a-TiTaZrO$_{x}$ (Ti:Ta:Zr = 64:23:13) | ML-r2SCAN with HSE06's shift (remark: a learned potential made the glass; this method failed a lab check) | predicted Tauc gap energy E$_{T}$ 4.15 eV
BaAg$_{2}$Te$_{2}$ (P$\bar{3}$m1, no. 164) | ML-r2SCAN+rVV10 | predicted VBM–CBM gap 1.37 eV
Ti$_{2}$Ge$_{2}$Nb$_{2}$N$_{3}$ (P$\bar{3}$m1, no. 164), neutral vacant nitrogen site (VN), in the nitrogen-rich limit | ML-r2SCAN | E$_{form}$ 2.13 eV
β-Al$_{1.25}$In$_{0.5}$Ga$_{0.25}$O$_{3}$/β-AlGa$_{0.75}$In$_{0.25}$O$_{3}$, coherently strained to ($\bar{2}$01)-oriented β-Al$_{1.5}$Ga$_{0.5}$O$_{3}$ | an ML model of a dielectric-dependent hybrid + spin-orbit coupling (remark: this method failed a lab check) | electron barrier from β-Al$_{1.25}$In$_{0.5}$Ga$_{0.25}$O$_{3}$ into β-AlIn$_{0.25}$Ga$_{0.75}$O$_{3}$ 0.09 eV
YCuAs$_{2}$ (P4/nmm, no. 129) | ML-r2SCAN+rVV10 | bulk modulus 97 GPa
Ta$_{3}$SeS$_{3}$ (P2$_{1}$/m, no. 11) | ML-r2SCAN+rVV10 | formation energy -1.07 eV atom⁻¹
a-Ge–As–Se (41 at.% Ge, 11 at.% As and 48 at.% Se) | ML-HSE06 (remark: a learned potential made the glass) | predicted energy gap excluding band tails 1.83 eV
Rh$_{3}$Hf/amorphous ZrO$_{2}$ stack | ML-r2SCAN (remark: a learned potential made the glass) | unrelaxed work of adhesion 2.61 J/m²
Li(111) on top of CsS(011) | ML-r2SCAN+rVV10 (remark: this method failed a lab check) | work of separation 0.60 J/m²
SrYGa$_{3}$O$_{7}$ (Cmm2, no. 35), yttrium-site nickel (NiY), in the growth environment that most promotes this defect | ML-r2SCAN with HSE06 band edges (remark: further charges may be stable) | formation energy with the Fermi level at midgap 1.51 eV
a-Al-Si-Y-O-N (cation ratio Al:Si:Y = 54:33:13, N/(N+O) = 0.06) | ML-r2SCAN (remark: a learned potential made the glass) | energy of formation -3.01 eV atom⁻¹
SrF$_{2}$(110) on top of In$_{2}$Se$_{3}$(10$\bar{1}$0) | ML-r2SCAN+rVV10 (remark: this method failed a lab check) | work of separation 0.43 J/m²